Estimates, from a fitted model

We note that Ta2TeO6 has an ML-estimated bulk modulus of 135 GPa.